Surrogate-model predictions

| crystal | symmetry | case | theory | remark | result |
|---|---|---|---|---|---|
| In0.5Ga0.5As, with In and Ga in alternate (001) planes (the real alloy is mostly random) | - | W_int in charge state +1 | ML-predicted HSE06 | - | rate-limiting migration barrier 0.9 eV |
| YOF | - | C in interstitial configuration in the +2 charge state, rhombohedral | ML-predicted HSE06 | - | energy barrier for diffusion (excluding formation) 1.17 eV |
| rock-salt MgO | - | nearest-neighbor pair of a Cu interstitial and N in place of one O atom | estimated HSE06 | - | energy released by the reaction N_O(-1) + Cu_i(-1) → N_O–Cu_i(-2) 0.22 eV |
| BeO | - | Te_O-V_O pair [0], wurtzite | ML-predicted HSE06 | - | kinetic barrier to long-range diffusion 5.42 eV |
| polar orthorhombic HfO2 | - | one W atom in place of a host Hf atom and one Sn atom in place of a host Hf atom side by side | ML-predicted HSE06 | shallow levels aren't counted | E(-3/-5) − E_VBM 5.36 eV |
| wurtzite AlN | P63mc | La occupying one Al site as a nearest neighbour of Y substituting for Al | ML-estimated HSE06 | - | neutral-state association energy -0.04 eV |
| zinc-blende GaAs | - | lutetium replacing a gallium atom beside copper substituting for gallium | ML-predicted HSE06 | - | energy lowering upon pairing, Cu_Ga(-1) + Lu_Ga(0) → Cu_Ga–Lu_Ga(-1) 0.1 eV |
| wurtzite GaN | - | empty N lattice site as a nearest neighbour of F occupying one N site | estimated HSE06 | shallow levels aren't counted | location of ε(0/-1) above the valence band edge 3.15 eV |
| β-Ga2O3 | C2/m | 1NN complex of Ta substituting for Ga with one Co atom in an interstitial position | surrogate HSE06 | - | energy lowering upon pairing, Ta_Ga(0) + Co_i(+1) → Ta_Ga–Co_i(+1) 0.18 eV |
| HfSiO4 | I41/amd | complex of Se occupying one O site and the Re-on-Si substitution at nearest-neighbour separation | ML-HSE06 | - | binding energy (positive if they attract) (Re_Si(+3) + Se_O(0) → Re_Si–Se_O(+3)) 0.8 eV |
| m-ZrO2 | - | nearest-neighbor pair of an O_i interstitial and a Be_i interstitial | surrogate HSE06 | - | binding energy (attraction positive) for Be_i(+2) + O_i(0) → Be_i–O_i(+2) 0.18 eV |
| Si3N4 | - | interstitially diffusing Ti with charge +3, β-phase | ML-predicted r2SCAN | - | activation energy for migration 0.75 eV |
| ZnSe | - | vacancy-mediated W_Zn (V_Zn partner) carrying total charge -1, zinc-blende | surrogate r2SCAN | - | migration barrier 1.87 eV |
| HfZrO4 | Pc | Ga at a site normally held by Zr immediately neighbouring one P atom in place of a host O atom, an ordered alloy | ML-predicted HSE06 | shallow levels aren't counted | +6/+4 thermodynamic level (from VBM) 1.33 eV |
| diamond | - | Bi_C with a neighbouring V_C [-2] | surrogate r2SCAN | - | activation energy for migration 9.48 eV |
| zinc-blende GaSb | - | nearest-neighbour pair of the Ga vacancy and substitutional S on the Sb site | ML-HSE06 | - | binding energy (positive if they attract) (S_Sb(+1) + v_Ga(-2) → S_Sb–v_Ga(-1)) 1.01 eV |
| SiC | P63mc | substitutional Sc on the C sublattice diffusing with a C vacancy carrying total charge +3, 4H | ML-predicted HSE06 | - | migration barrier 5.07 eV |
| cubic Y2O3 | - | Ta on Y's site next to interstitial Mn | ML-predicted HSE06 | - | energy gain upon Ta_Y(0) + Mn_i(0) → Ta_Y–Mn_i(0) 0.92 eV |
| bulk 2H-WS2 | P63/mmc | vanadium interstitial migration, q=0 | ML-predicted HSE06 hybrid DFT | - | migration barrier 1.31 eV |
| α-quartz SiO2 | P3221 | As_Si-Li_i complex | ML-HSE06 | - | binding energy for E_F pinned at the conduction band's bottom 0.74 eV |
| anatase TiO2 | I41/amd | nearest-neighbor pair of sodium replacing a titanium atom and an aluminum atom occupying a titanium site | surrogate HSE06 | - | neutral-state association energy 1.06 eV |
| hexagonal La2O3 | P-3m1 | 1NN complex of an interstitial N atom with the F_O substitutional defect | ML-estimated HSE06 | - | binding energy of the complex formed via F_O(-1) + N_i(-1) → F_O–N_i(-2) 0.82 eV |
| BN | F-43m | arsenic atom occupying a nitrogen site paired with an I_N substitution | surrogate HSE06 | shallow levels aren't counted | transition level above valence band (+2/0) 4.72 eV |
| InGaZnO4 | P2/m | Al on the Ga site paired with a Re atom occupying an In site, an ordered alloy | ML-estimated HSE06 | - | binding energy (positive if they attract) (Al_Ga(0) + Re_In(0) → Al_Ga–Re_In(0)) -0.03 eV |